Values estimated by a neural network for possibly hypothetical materials:

When Hf4FePt5 (P4/mmm) is calculated with ML-DFT (r2SCAN), the imaginary part of the dielectric constant due to interband transitions at 5 eV is 12.4.
We ran ML-DFT (r2SCAN) on Sr2ZnGa3Y4 (P-4m2) and found that its imaginary part of the dielectric constant due to interband transitions at 5 eV is 5.07.
When Ga4Ba3Ge4 (Immm, orthorhombic) is calculated with ML-DFT (r2SCAN), the imaginary part of the dielectric constant due to interband transitions at 5 eV is 6.92.
When TaRu5Si4 (R-3m) is calculated with ML-DFT (r2SCAN), the imaginary part of the dielectric constant due to interband transitions at 5 eV is 10.9.
We ran ML-DFT (r2SCAN) on Ag9Mo4Rh2F13 (R-3m) and found that its imaginary part of the dielectric constant due to interband transitions at 5 eV is 2.40.
We ran ML-DFT (r2SCAN) on Sn2NbSc (P2/c, monoclinic) and found that its imaginary part of the dielectric constant due to interband transitions at 5 eV is 11.7.
When In3PtSc4 (I4/mmm, tetragonal) is calculated with ML-DFT (r2SCAN), the imaginary part of the dielectric constant due to interband transitions at 5 eV is 10.7.
When V6LuS8 (P2/c, monoclinic) is calculated with ML-r²SCAN+rVV10, the imaginary part of the dielectric constant due to interband transitions at 5 eV is 7.93.
When Rh3La4Ge (Pnma, orthorhombic) is calculated with ML-DFT (r2SCAN), the imaginary part of the dielectric constant due to interband transitions at 5 eV is 7.79.
When ZnAu6 (R-3, rhombohedral) is calculated with ML-DFT (r2SCAN), the imaginary part of the dielectric constant due to interband transitions at 5 eV is 4.57.
We ran ML-DFT (r2SCAN) on Al5Ir6Ti (Immm, orthorhombic) and found that its imaginary part of the dielectric constant due to interband transitions at 5 eV is 9.9.
We ran ML-DFT (r2SCAN) on Zr2CoPtCu2In2 (P-4m2) and found that its imaginary part of the dielectric constant due to interband transitions at 5 eV is 11.9.
When BiCa3NTe (P2_1/m, monoclinic) is calculated with ML-r²SCAN+rVV10, the imaginary part of the dielectric constant due to interband transitions at 5 eV is 7.67.
We ran ML-DFT (r2SCAN) on NiIn8 (Pbcn) and found that its imaginary part of the dielectric constant due to interband transitions at 5 eV is 2.22.
We ran ML-DFT (r2SCAN) on Rh3MnY2 (Immm, orthorhombic) and found that its imaginary part of the dielectric constant due to interband transitions at 5 eV is 7.58.
When Mo4Zn6Pr3Sr (R-3m, rhombohedral) is calculated with ML-DFT (r2SCAN), the imaginary part of the dielectric constant due to interband transitions at 5 eV is 6.49.
We ran ML-r²SCAN+rVV10 on Au3PtBa2Se4 (P-4m2, tetragonal) and found that its imaginary part of the dielectric constant due to interband transitions at 5 eV is 7.11.
When Ir3YSi2 (Imma, orthorhombic) is calculated with ML-DFT (r2SCAN), the imaginary part of the dielectric constant due to interband transitions at 5 eV is 8.46.
When Se2Zn3Ga (Fmmm) is calculated with ML-DFT (r2SCAN), the imaginary part of the dielectric constant due to interband transitions at 5 eV is 8.39.
We ran ML-r²SCAN+rVV10 on RbPdTe (C2/m) and found that its imaginary part of the dielectric constant due to interband transitions at 5 eV is 5.23.
We ran ML-DFT (r2SCAN) on Zn3Fe2Ba2 (C2/m, monoclinic) and found that its imaginary part of the dielectric constant due to interband transitions at 5 eV is 4.24.
We ran ML-DFT (r2SCAN) on Al2ZnY6 (P2, monoclinic) and found that its imaginary part of the dielectric constant due to interband transitions at 5 eV is 5.42.
When Ag8Ge32Ru7W (I4/mcm, tetragonal) is calculated with ML-DFT (r2SCAN), the imaginary part of the dielectric constant due to interband transitions at 5 eV is 11.0.
We ran ML-DFT (r2SCAN) on AlReSc (Imma, orthorhombic) and found that its imaginary part of the dielectric constant due to interband transitions at 5 eV is 7.98.